# Predictions of a model fitted to DFT for possibly hypothetical materials (not simulated directly)

ML-DFT (r2SCAN) predicts that Rh$_{2}$Ba$_{5}$O$_{9}$ (P321, no. 150) has a G-modulus of 39.7 GPa.

ML-DFT (r2SCAN) predicts that ZrMg31C31H (I4mm) has a G-modulus of 68 GPa.

ML-DFT (r2SCAN) predicts that IrY$_{3}$Ge$_{2}$ (Pnma, no. 62) has a G-modulus of 43.3 GPa.

ML-DFT (r2SCAN) gives AuRh$_{3}$Ho$_{3}$Si$_{2}$ (Pnma, no. 62) a G-modulus of 53 GPa.

ML-r2SCAN+U gives Mg$_{10}$SrO$_{15}$ (Cmce, no. 64) a G-modulus of 77 GPa.

ML-DFT (r2SCAN) gives PtLu$_{2}$As$_{6}$ (Cmce, no. 64) a G-modulus of 54 GPa.

ML-r2SCAN+rVV10 gives AgGdTe$_{2}$ (P$\bar{4}$2$_{1}$m, no. 113) a G-modulus of 22.4 GPa.

ML-DFT (r2SCAN) gives Y12Zn3Ni2Pt (Cmmm) a G-modulus of 25.4 GPa.